Estimates, from a fitted model

Columns: ML-estimated band gap [eV]; ML-estimated Young's modulus [GPa]; ML-estimated static dielectric constant; ML-estimated Debye temperature [K]; ML-estimated shear modulus [GPa]
CdTe₀.₉₅F₀.₀₅: 1.5, 35.9, 10.7, 155, 13
BiNaAs₃I₁₃: 1.8, 17.0, 12.8, 115, 6.6
TaCs₂TlSe₄: 2.3, 17.3, 9.8, 105, 6.7
RhInSeO₆: 2.4, 186, 11.4, 456, 71
NiH8F0.16Cl1.84O4: 4.6, 36.7, 5.1, 376, 15
Bi₂ScTe₃: 0.15, 53, 63, 168, 21
orthorhombic AgScGeS₄ [Imma]: 1.8, 64, 15.1, 277, 24
KCu₀.₉₂Ag₀.₀₈ZrSe₃: 1.0, 51, 38.9, 206, 20
Cs₀.₁₀₅Rb₀.₀₄₅Sb₂Se₃: 1.1, 34.0, 74, 170, 14
V₂MgGd₂Se₅O₂₀: 2.8, 86, 14.0, 357, 35
BPdSe: 1.3, 101, 13.8, 276, 39
BiTl3O6: 2.0, 99, 23.1, 238, 37
NaPb₀.₀₅Sn₀.₉₅AsS₄: 2.1, 28.7, 16.5, 209, 11
CaCuSO: 1.6, 76, 13.8, 328, 29
Mn₀.₈Zn₀.₂Ga₂Se₄: 2.5, 55, 10.0, 237, 22
EuNbSi2O8: 3.3, 170, 11.5, 496, 64
Y₀.₃Yb₀.₇N: 2.0, 229, 35.3, 423, 90
Ba2CrSbO5: 2.1, 96, 14.6, 314, 38
Zn₆P₇: 1.3, 121, 16.7, 385, 48
Na2SrSiS4: 4.3, 45.4, 10.3, 298, 19
Zn0.8381Hg0.1479Te0.755Sb0.259: 1.1, 59, 13.8, 208, 22
Mg(BiO2)2: 2.8, 85, 21.5, 273, 33
Fe24As0.5P0.5O41: 2.3, 185, 19.9, 551, 68
Mg₂SiO₃.₉₅Co₀.₀₅: 6.6, 213, 6.9, 777, 90